Machine-learning estimates, not calculations

hexagonal Y₅Si₃(0001) on a tetragonal CoPt(100) substrate | ML-r2SCAN+rVV10 | work of interfacial separation: 3.92 J m-2
P63/mmc TiSe(10-10) on C2/c Pd5B2(100) | ML-r2SCAN+rVV10 | work of interfacial separation: 1.91 J m-2
orthorhombic BaZnOS(110) on a tetragonal Sm₂O₂Te(101) substrate | ML-r2SCAN+rVV10 | work of interfacial separation: 1.38 J m-2
orthorhombic Ca₂Si(100) on a tetragonal CaO₂(001) substrate | ML-r2SCAN+rVV10 | work of interfacial separation: 2.78 J m-2
interface between Al(001) and CeO₂(110) | ML-r2SCAN+rVV10 (remark: this method failed a lab check: a work of adhesion's change between two substrates) | work of separation (WoS): 1.69 J m-2
hexagonal Re(101̄0) on an orthorhombic Cs₂S₃(110) substrate | ML-r2SCAN+rVV10 (remark: this method failed a lab check: work of separation) | work of interfacial separation: 1.22 J m-2
cubic Au(111) on a hexagonal Tl(101̄0) substrate | ML-r2SCAN+rVV10 | work of interfacial separation: 1.5 J m-2
P63/mmc NiSb(10-11) on P6/mmm LaGa2(10-11) | ML-r2SCAN+rVV10 | work of interfacial separation: 2.19 J m-2
hexagonal Tl(0001) on an orthorhombic PtGe₂(110) substrate | ML-r2SCAN+rVV10 | work of interfacial separation: 1.05 J m-2
Pm-3m FeRh(111) on Fm-3m NbN(100) | ML-r2SCAN+rVV10 | work of interfacial separation: 2.64 J m-2
orthorhombic PdGe(111) on a hexagonal ThNi₂(0001) substrate | ML-r2SCAN+rVV10 | work of interfacial separation: 3.62 J m-2
orthorhombic Sr₃P₄(100) on a cubic KZnF₃(100) substrate | ML-r2SCAN+rVV10 | work of interfacial separation: 1.1 J m-2